A fitted model's guesses for materials that may not exist (not calculations):

[ML-DD-RSH-CAM] rhombohedral tristrontium tungstate in R-3, Hᵢ (remark: further charges may be stable): (0/-) thermodynamic transition level above the valence band edge = 5.5 eV
[ML-r²SCAN] cubic Ti₃SBr₃ in I-43m, (110) surface plane: vacuum work function = 3.9 eV
[ML-r²SCAN+U] monoclinic Bi₄Mn₃ScO₁₂ in C2: shear modulus G = 53 GPa
[ML-HSE] triclinic SrLu₂Zr₂PdF₁₈ in P-1: electronic dielectric constant = 2.2
[ML-r²SCAN] LiBiSI2 in P3m1: ΔE_f = -0.8 eV atom⁻¹
[ML-r²SCAN] RbBeTlSe3 in Cmcm, (311) surface: surface energy = 0.2 J m-2
[ML-r²SCAN+rVV10] amorphous B62C38 at 1.868 g/cm³ (remark: a learned potential made the glass): modulus of elasticity = 198 GPa
[ML-r²SCAN] monoclinic Ba₂SrWO₆ in C2/m: r2SCAN-BTE orientationally averaged lattice thermal conductivity at 300 K in the isotopically pure limit = 1.1 W/m·K
[ML-r²SCAN] orthorhombic Co₂CuGe₃ in Pmc2₁, (012) surface plane: surface energy = 1.4 J m-2
[ML-HSE] rhombohedral Al₃O₃N in R-3m, C_O (remark: further charges may be stable): (0/-) thermodynamic transition level above the valence band edge = 2.4 eV
[ML-r²SCAN+rVV10 with HSE06 band edges] single-layer SnSe₂ in contact with PdBi₂ (remark: this method failed a lab check): n-type Schottky barrier height = 0.1 eV
[ML-r²SCAN with HSE06 band edges] GaAlAs2 in Pmc21, P on As's site, in the growth that favours it most (remark: further charges may be stable): formation energy with the Fermi level at midgap = 0.1 eV
[ML-r²SCAN] melt-quenched amorphous Mg₀.₅₁W₀.₃₆Ge₀.₁₃Ox (remark: a learned potential made the glass): static relative permittivity = 10
[ML-r²SCAN] orthorhombic YMnGe in Pnma: plasma frequency = 1.6 eV
[ML-r²SCAN] tetragonal SrNiS₂ in P4/nmm, (001) surface plane: vacuum work function = 4.2 eV
[ML-r²SCAN+rVV10] amorphous Sb25As21Ba15Se39 (remark: a learned potential made the glass): modulus of elasticity = 24 GPa